Machine-learning estimates, not calculations

I4/mmm MoSi2(001) on P21/m ZrTe3(001)
functional: ML-estimated r2SCAN+rVV10
work of separation: 0.9 J/m²

Hf3Te2(001) on a NiSi(001) substrate
functional: ML-estimated r2SCAN+rVV10
work of separation: 0.8 J/m²

P63/mmc VP(10-10) on I-42d AgGaTe2(103)
functional: ML-estimated r2SCAN+rVV10
remark: this method failed a lab check: work of separation
work of separation: 0.9 J/m²

I4/mcm W5Si3(110) on Fm-3m Ir(111)
functional: ML-estimated r2SCAN+rVV10
work of separation: 5.5 J/m²

YRh2(100) on a CeO2(110) substrate
functional: ML-estimated r2SCAN+rVV10
remark: this method failed a lab check: work of separation
work of separation: 2.4 J/m²

Fm-3m Pt(100) on C2/c Bi2Ti4O11(201)
functional: ML-estimated r2SCAN+rVV10
remark: this method failed a lab check: work of separation
work of separation: 1.1 J/m²

Hf2Si(001) on a FeRh(110) substrate
functional: ML-estimated r2SCAN+rVV10
work of separation: 3.9 J/m²

Sc2Si2O7(110) on a HfSiO4(101) substrate
functional: ML-estimated r2SCAN+rVV10
work of separation: 1.2 J/m²

Pnma NiSi(001) on P4/nmm ZrS(001)
functional: ML-estimated r2SCAN+rVV10
work of separation: 1.2 J/m²

Ca2ZnN2(001) on a SrMg2As2(10-11) substrate
functional: ML-estimated r2SCAN+rVV10
work of separation: 0.8 J/m²

MgSe(100) on a BaSrTi2O6(110) [perovskite (100)] substrate
functional: ML-estimated r2SCAN+rVV10
work of separation: 0.9 J/m²

GaPO4(01−12) (berlinite structure)–Be(0001) interface
functional: ML-estimated r2SCAN+rVV10
remark: this method failed a lab check: a work of adhesion's change between two substrates
work of separation: 1.2 J/m²

LiNbO3(11−20) (lithium niobate structure)–Cu(001) interface
functional: ML-estimated r2SCAN+rVV10
remark: this method failed a lab check: a work of adhesion's change between two substrates
work of separation: 0.9 J/m²

TaS3(10-1) on a LaSn3(110) substrate
functional: ML-estimated r2SCAN+rVV10
work of separation: 0.9 J/m²

VP(10-10) on a Ba2BiSbO6(01-12) substrate
functional: ML-estimated r2SCAN+rVV10
remark: this method failed a lab check: work of separation
work of separation: 1.1 J/m²

PtSn(10-10) on an AgCuS(010) substrate
functional: ML-estimated r2SCAN+rVV10
remark: this method failed a lab check: work of separation
work of separation: 1.2 J/m²